Machine-learning estimates.

Calculations on selenium vacancy (Va_Se) diffusion in VSe [P4/nmm, #129] (path: the easiest) with ML-r²SCAN on a learned potential's paths yield a migration barrier Em of 1.40 eV.